Estimates for ideal, clean interfaces

{"formula": "Sb(0001) on MoO3(100) (molybdite structure)", "xc": "ML-r2SCAN+rVV10", "remark": "this method failed a lab check: a work of adhesion's change between two substrates", "work of separation [J/m²]": 0.4}
{"formula": "Fddd Ag2SO4(011) on I-42d ZnGeAs2(110)", "xc": "ML-r2SCAN+rVV10", "work of separation [J/m²]": 1.1}
{"formula": "ScRh3(100) on top of Ta2B(101)", "xc": "ML-r2SCAN+rVV10", "work of separation [J/m²]": 5.8}
{"formula": "FePt(001) on top of SmSI(0001)", "xc": "ML-r2SCAN+rVV10", "remark": "this method failed a lab check: work of separation", "work of separation [J/m²]": 0.9}
{"formula": "Pm-3m PrMg(110) on P213 RuSi(110)", "xc": "ML-r2SCAN+rVV10", "remark": "this method failed a lab check: work of separation", "work of separation [J/m²]": 3.2}
{"formula": "Ta5N6(0001) on top of SnS(100)", "xc": "ML-r2SCAN+rVV10", "remark": "this method failed a lab check: work of separation", "work of separation [J/m²]": 2}
{"formula": "Fm-3m Li2Te(111) on P-4m2 Ga2AsP(001) [zincblende (100)]", "xc": "ML-r2SCAN+rVV10", "work of separation [J/m²]": 0.7}
{"formula": "I-42d CaGeN2(110) on R-3m RbSmO2(10-14)", "xc": "ML-r2SCAN+rVV10", "work of separation [J/m²]": 1.3}
{"formula": "I4/mmm Ba2HfS4(110) on R-3m KErS2(0001)", "xc": "ML-r2SCAN+rVV10", "work of separation [J/m²]": 0.3}
{"formula": "YB12(110) on top of cubic C(100)", "xc": "ML-r2SCAN+rVV10", "remark": "this method failed a lab check: work of separation", "work of separation [J/m²]": 5.2}
{"formula": "Ag(100) on top of Ba2SnO4(001)", "xc": "ML-r2SCAN+rVV10", "remark": "this method failed a lab check: work of separation", "work of separation [J/m²]": 0.6}
{"formula": "orthorhombic BiVO4(010) on top of tetragonal ZrO2(100)", "xc": "ML-r2SCAN+rVV10", "work of separation [J/m²]": 1.2}
{"formula": "MoSi2(101) on top of WC(10-10)", "xc": "ML-r2SCAN+rVV10", "work of separation [J/m²]": 3.8}
{"formula": "Ti(0001) on top of AgAlS2(101)", "xc": "ML-r2SCAN+rVV10", "remark": "this method failed a lab check: work of separation", "work of separation [J/m²]": 2.6}
{"formula": "Fm-3m Pb(100) on P4132 Ta3Al2C(100)", "xc": "ML-r2SCAN+rVV10", "work of separation [J/m²]": 2.2}
{"formula": "I4/mmm Pt2Si(101) on P21/m TaSe3(001)", "xc": "ML-r2SCAN+rVV10", "work of separation [J/m²]": 1.1}
{"formula": "AlAs(110) on top of rhombohedral CuAlO2(01-12)", "xc": "ML-r2SCAN+rVV10", "work of separation [J/m²]": 0.6}
{"formula": "TiSb2(112) on top of Co2MnSi(110)", "xc": "ML-r2SCAN+rVV10", "work of separation [J/m²]": 2.5}
{"formula": "Mo3Te4(10-11) on top of NbP(001)", "xc": "ML-r2SCAN+rVV10", "work of separation [J/m²]": 2.2}
{"formula": "TiAl3(001) on top of ZnAl2Se4(100)", "xc": "ML-r2SCAN+rVV10", "remark": "this method failed a lab check: work of separation", "work of separation [J/m²]": 1.3}
{"formula": "P42/mnm RuO2(110) on Pm-3m MgAu(100)", "xc": "ML-r2SCAN+rVV10", "work of separation [J/m²]": 3.7}
{"formula": "Si(100) on top of HoN(100)", "xc": "ML-r2SCAN+rVV10", "work of separation [J/m²]": 1.7}
{"formula": "LaRu2(100) on top of MgS(100)", "xc": "ML-r2SCAN+rVV10", "remark": "this method failed a lab check: work of separation", "work of separation [J/m²]": 1.5}
{"formula": "R-3m Ba2NF(0001) on R-3m NaYS2(0001)", "xc": "ML-r2SCAN+rVV10", "work of separation [J/m²]": 0.5}